Surrogate-model predictions

Within surrogate r²SCAN+rVV10, I41/amd TiO2(112) on P2/c YTaO4(001) is found to have a work of separation of 2.11 J/m². Within surrogate r²SCAN+rVV10, a TiAl(110)/Ac(111) junction is found to have a work of separation of 1.96 J/m². Within surrogate r²SCAN+rVV10, a HoHg(111)/Ge(111) junction (remark: this method failed a lab check: work of separation) is found to have a work of separation of 2.42 J/m². an Yb₃Si₅(101̄1)/W₂C(111) junction was studied in surrogate r²SCAN+rVV10, where its work of separation equals 3.75 J/m². Within surrogate r²SCAN+rVV10, a GaS(0001)/Ag₂SeO₄(001) junction is found to have a work of separation of 0.36 J/m². Within surrogate r²SCAN+rVV10, R-3c GaF3(10-14) on P63/mmc BaAgSb(10-10) is found to have a work of separation of 0.89 J/m². Within surrogate r²SCAN+rVV10, P63/mmc Ru(10-10) on P63/mmc Zr2InN(0001) is found to have a work of separation of 5.34 J/m². Within surrogate r²SCAN+rVV10, a TiTc(111)/Ti₆O(0001) junction is found to have a work of separation of 5.12 J/m². Im-3m W(110) on P42/mnm RuO2(110) was studied in surrogate r²SCAN+rVV10, where its work of separation equals 4.09 J/m². a PdGe(111)/WS₂(0001) junction was studied in surrogate r²SCAN+rVV10 (remark: this method failed a lab check: work of separation), where its work of separation equals 0.73 J/m². Within surrogate r²SCAN+rVV10, a Rb₂PbCl₆(110)/CaPtO₃(110) junction is found to have a work of separation of 1.05 J/m². Within surrogate r²SCAN+rVV10, a NiSb(101̄1)/LuS(100) junction is found to have a work of separation of 2.13 J/m². Sn(100) on TiSi-ended Ti5Si3(0001) (Mn5Si3 structure) was studied in surrogate r²SCAN+rVV10 (remark: this method has passed no lab check, and failed one on pairs that react), where its work of separation equals 1.79 J/m². the Sr(111)–Nb₂C(011̄1) interface was studied in surrogate r²SCAN+rVV10 (remark: this method has passed no lab check, and failed one on pairs that react), where its work of separation equals 1.75 J/m². Mg(0001) on O-ended PtCoO2(0001) (delafossite structure) was studied in surrogate r²SCAN+rVV10 (remark: this method has passed no lab check, and failed one on pairs that react), where its work of separation equals 4.54 J/m². a WSe₂(0001)/Sm₂O₂S(0001) junction was studied in surrogate r²SCAN+rVV10, where its work of separation equals 0.37 J/m². a MgAu(110)/V₂C(010) junction was studied in surrogate r²SCAN+rVV10, where its work of separation equals 2.68 J/m². a TiAlN₂(110) [rock salt (100)]/InP(100) junction was studied in surrogate r²SCAN+rVV10 (remark: this method failed a lab check: work of separation), where its work of separation equals 1.21 J/m². the Zn(0001)–PbO(001) interface was studied in surrogate r²SCAN+rVV10 (remark: this method failed a lab check: a work of adhesion's change between two substrates), where its work of separation equals 0.35 J/m². a SrHfO₃(001)/Zn₃P₂(100) junction was studied in surrogate r²SCAN+rVV10, where its work of separation equals 1.19 J/m². a ZrRu(110)/Cu₃Al(100) junction was studied in surrogate r²SCAN+rVV10, where its work of separation equals 3.77 J/m². Within surrogate r²SCAN+rVV10, Fm-3m Al(111) on Fm-3m TbAs(100) is found to have a work of separation of 1.16 J/m². Within surrogate r²SCAN+rVV10, a hexagonal MoS₂(0001)/Te₂O₅(100) junction is found to have a work of separation of 0.45 J/m². Within surrogate r²SCAN+rVV10, a V₅Si₃(100)/Ni₃Se₂(011̄2) junction is found to have a work of separation of 3.15 J/m². the Ga(010)–V-terminated SrVO₃(001) interface was studied in surrogate r²SCAN+rVV10 (remark: this method has passed no lab check, and failed one on pairs that react), where its work of separation equals 0.9 J/m². Within surrogate r²SCAN+rVV10, Pnnm FeP2(010) on P2/c GdTaO4(001) is found to have a work of separation of 1.27 J/m². a KLaS₂(101̄4)/TiCoSb(110) junction was studied in surrogate r²SCAN+rVV10, where its work of separation equals 0.94 J/m². a HfGe₂(010)/Ti₃SiC₂(0001) junction was studied in surrogate r²SCAN+rVV10, where its work of separation equals 4.73 J/m². Within surrogate r²SCAN+rVV10, Pmc21 AlInN2(010) [wurtzite (10-10)] on R-3m Cs2O(0001) is found to have a work of separation of 0.5 J/m². a PbSe(100)/cubic CdS(110) junction was studied in surrogate r²SCAN+rVV10, where its work of separation equals 0.38 J/m². Pm-3m ZrRh3(111) on C2/m NiPS3(001) was studied in surrogate r²SCAN+rVV10 (remark: this method failed a lab check: work of separation), where its work of separation equals 1.82 J/m². Within surrogate r²SCAN+rVV10, C2/m TaSb2(10-1) on Fm-3m CaO(100) (remark: this method failed a lab check: work of separation) is found to have a work of separation of 0.47 J/m².